{"compound": "Be5PtTe6", "space_group": "P42/mmc", "method": "ML-HSE06", "predicted band gap [eV]": 1.42}
{"compound": "Rb4UO5", "space_group": "I4/m", "method": "ML-r2SCAN", "bulk modulus [GPa]": 45.2}